| compound | space group | method | G-modulus [GPa] |
|---|---|---|---|
| Cs2(NO3)(N3) | #160 | ML-r2SCAN+rVV10 | 8.5 |